Estimated by a model fitted to DFT

We ran surrogate r2SCAN+rVV10 on I4/mmm MoSi2(101) on Pbcn W2C(101) and found that its work of separation is 4.05 J/m².

We ran surrogate r2SCAN+rVV10 on Hf2Si(001) on LiH(100) (remark: this method failed a lab check: work of separation) and found that its work of separation is 1.4 J/m².

We ran surrogate r2SCAN+rVV10 on Pm-3m SrMg(111) on Pm-3n Mo3Ge(111) and found that its work of separation is 2.44 J/m².

When Fd-3m Si(110) on P21/c Ca3WO6(010) is calculated with surrogate r2SCAN+rVV10, the work of separation is 2.01 J/m².